## orthorhombic YBiSe3 (yttrium bismuth selenide) (Pnma, #62)
ML-DFT-r2SCAN results
estimated least direct gap: 1.7 eV

## rhombohedral Zn2As2Se6 (R-3, #148)
ML-r2SCAN+rVV10 results
estimated least direct gap: 1.5 eV

## trigonal BaTlNpO6 (barium thallium neptunium oxide) (P-31c, #163)
ML-DFT-r2SCAN results
estimated least direct gap: 1.4 eV

## monoclinic YInBr6 (yttrium indium bromide) (C2, #5)
ML-DFT-HSE06 results
estimated least direct gap: 3.8 eV

## monoclinic MnBe2P2 (manganese beryllium phosphide) (Cm, #8)
ML-r2SCAN+rVV10 results
estimated least direct gap: 0.6 eV

## KCu2VS4 (Ama2)
ML-DFT-HSE06 results
estimated least direct gap: 2.2 eV

## tetragonal Al2Sc2ZrBaO9 (I4/m, #87)
ML-DFT-r2SCAN results
estimated least direct gap: 4.3 eV

## orthorhombic Li2CuCl4 (lithium copper chloride) (Cmce, #64)
ML-DFT-r2SCAN results
estimated least direct gap: 1.1 eV

## monoclinic CsY4NbO9 (cesium yttrium niobium oxide) (P2_1/m, #11)
ML-r2SCAN+rVV10 results
estimated least direct gap: 3.7 eV

## monoclinic LiBPO4 (P2_1/m, #11)
ML-r2SCAN+U results
estimated least direct gap: 5.9 eV

## monoclinic BaGd2ZrO6 (barium gadolinium zirconium oxide) (P2_1/c, #14)
ML-DFT-HSE06 results
estimated least direct gap: 5.3 eV

## orthorhombic Mg6Sn2Ge (magnesium tin germanide) (Immm, #71)
ML-DFT-r2SCAN results
estimated least direct gap: 0.5 eV